Machine-learning estimates, not calculations

surrogate r²SCAN+rVV10 run on cubic MgSe2(100) with a rhombohedral AgInO2(01-12) overlayer finished: work per unit area to separate the interface into two free surfaces = 1.04 J m⁻²
surrogate r²SCAN+rVV10 run on rhombohedral NiCl2(0001) with a hexagonal Mo2GaC(10-12) overlayer (remark: this method failed a lab check: work of separation) finished: work per unit area to separate the interface into two free surfaces = 0.56 J m⁻²
surrogate r²SCAN+rVV10 run on hexagonal MgB2(10-10) with a cubic BaMoO3(110) overlayer finished: work per unit area to separate the interface into two free surfaces = 2.21 J m⁻²
surrogate r²SCAN+rVV10 run on cubic TmAu(100) with an orthorhombic HfSi(210) overlayer finished: work per unit area to separate the interface into two free surfaces = 2.73 J m⁻²
surrogate r²SCAN+rVV10 run on tetragonal ScVO4(110) with a bcc Cs(100) overlayer (remark: this method failed a lab check: work of separation) finished: work per unit area to separate the interface into two free surfaces = 0.86 J m⁻²
surrogate r²SCAN+rVV10 run on P63/mmc BaAgSb(10-10) on Pm-3m Ca3SnO(110) finished: work per unit area to separate the interface into two free surfaces = 0.81 J m⁻²
surrogate r²SCAN+rVV10 run on orthorhombic NiSi(001) with a trigonal ZrTe2(0001) overlayer finished: work per unit area to separate the interface into two free surfaces = 0.78 J m⁻²
surrogate r²SCAN+rVV10 run on Pm-3m Pd3Sn(100) on Pnma CoB(210) finished: work per unit area to separate the interface into two free surfaces = 3.93 J m⁻²
surrogate r²SCAN+rVV10 run on Fm-3m Al(100) on Cmcm CaSO4(010) (remark: this method failed a lab check: work of separation) finished: work per unit area to separate the interface into two free surfaces = 0.25 J m⁻²
surrogate r²SCAN+rVV10 run on rhombohedral InSe(0001) with an orthorhombic SrGa2Te4(110) overlayer finished: work per unit area to separate the interface into two free surfaces = 0.16 J m⁻²
surrogate r²SCAN+rVV10 run on hexagonal MoSe2(0001) with a cubic ZrIr3(111) overlayer (remark: this method failed a lab check: work of separation) finished: work per unit area to separate the interface into two free surfaces = 1.77 J m⁻²
surrogate r²SCAN+rVV10 run on B2 YbIn(100) with a tetragonal Hf3Ge(110) overlayer finished: work per unit area to separate the interface into two free surfaces = 3.23 J m⁻²
surrogate r²SCAN+rVV10 run on tetragonal InGaAs2(100) [zincblende (110)] with a rhombohedral RbYS2(10-14) overlayer finished: work per unit area to separate the interface into two free surfaces = 0.53 J m⁻²
surrogate r²SCAN+rVV10 run on trigonal La2O3(0001) with a hexagonal YSF(0001) overlayer finished: work per unit area to separate the interface into two free surfaces = 1.34 J m⁻²
surrogate r²SCAN+rVV10 run on rhombohedral ZrCl2(0001) with a cubic BeS(110) overlayer finished: work per unit area to separate the interface into two free surfaces = 0.26 J m⁻²
surrogate r²SCAN+rVV10 run on anti-ThCr2Si2-type Gd2BiO2(101) with an orthorhombic IrGe(001) overlayer finished: work per unit area to separate the interface into two free surfaces = 1.65 J m⁻²
surrogate r²SCAN+rVV10 run on tetragonal CdZnTe2(001) [zincblende (100)] with a monoclinic SrBi2O4(100) overlayer finished: work per unit area to separate the interface into two free surfaces = 0.42 J m⁻²
surrogate r²SCAN+rVV10 run on rhombohedral CdCN2(01-12) with a cubic TaIr3(100) overlayer (remark: this method failed a lab check: work of separation) finished: work per unit area to separate the interface into two free surfaces = 1.82 J m⁻²
surrogate r²SCAN+rVV10 run on SiO2(001) (I-42d) with an orthorhombic AuSn4(001) overlayer (remark: this method failed a lab check: work of separation) finished: work per unit area to separate the interface into two free surfaces = 0.95 J m⁻²
surrogate r²SCAN+rVV10 run on P6/mmm SrPd5(0001) on P63/mmc Tm(0001) finished: work per unit area to separate the interface into two free surfaces = 4.59 J m⁻²
surrogate r²SCAN+rVV10 run on orthorhombic Sr2SnS4(010) with a pyrochlore Lu2Sn2O7(110) overlayer finished: work per unit area to separate the interface into two free surfaces = 0.82 J m⁻²
surrogate r²SCAN+rVV10 run on trigonal PtS2(0001) with a hexagonal PdTe(0001) overlayer (remark: this method failed a lab check: work of separation) finished: work per unit area to separate the interface into two free surfaces = 0.91 J m⁻²
surrogate r²SCAN+rVV10 run on NbO(110)–Mo(110) interface (remark: this method has passed no lab check, and failed one on pairs that react) finished: reversible work per unit area to separate the interface into two free surfaces = 3.64 J m⁻²
surrogate r²SCAN+rVV10 run on monoclinic Y2MoO6(100) with a tetragonal TiGa3(112) overlayer (remark: this method failed a lab check: work of separation) finished: work per unit area to separate the interface into two free surfaces = 1.54 J m⁻²